Crystal, Theory, Remark, Electron barrier [eV]
CoSi₂(110)–HfSe₂ monolayer interface, ML-r²SCAN+rVV10 with HSE06 band edges, this method failed a lab check, 0.30
Pb(110)–SnS₂ monolayer interface, ML-r²SCAN+rVV10 with HSE06 band edges, this method failed a lab check, 0.16
VSe₂–TiS₃ monolayer interface, ML-r²SCAN+rVV10 with HSE06 band edges, this method failed a lab check, 0.55
monolayer Sb2Te3 on Rh(100), ML-r²SCAN+rVV10 with HSE06 band edges, this method failed a lab check, -0.12
monolayer MoS2 on Cd(10-10), ML-r²SCAN+rVV10 with HSE06 band edges, this method failed a lab check, 0.35
Zn(10-10)–BiOCl monolayer interface, ML-r²SCAN+rVV10 with HSE06 band edges, this method failed a lab check, -0.22
monolayer BiOBr on Ti2CCl2, ML-r²SCAN+rVV10 with HSE06 band edges, this method failed a lab check, -0.09
monolayer antimonene on VTe2, ML-r²SCAN+rVV10 with HSE06 band edges, this method failed a lab check, 1.23
monolayer MoSi2N4 on NiSi2(111), ML-r²SCAN+rVV10 with HSE06 band edges, this method failed a lab check, 0.83
NiTe₂–MoSe₂ monolayer interface, ML-r²SCAN+rVV10 with HSE06 band edges, this method failed a lab check, 0.80
monolayer MoTe2 on TaC(100), ML-r²SCAN+rVV10 with HSE06 band edges, this method failed a lab check, 0.27
TiN(110)–ZrS₃ monolayer interface, ML-r²SCAN+rVV10 with HSE06 band edges, this method failed a lab check, 0.20
PdTe₂–Bi₂Se₃ monolayer interface, ML-r²SCAN+rVV10 with HSE06 band edges, this method failed a lab check, -0.56
Sc(0001)–Bi₂Te₃ monolayer interface, ML-r²SCAN+rVV10 with HSE06 band edges, this method failed a lab check, -0.70
Y(0001)–SnS monolayer interface, ML-r²SCAN+rVV10 with HSE06 band edges, this method failed a lab check, 0.91
Ti₂CCl₂–phosphorene monolayer interface, ML-r²SCAN+rVV10 with HSE06 band edges, this method failed a lab check, 0.81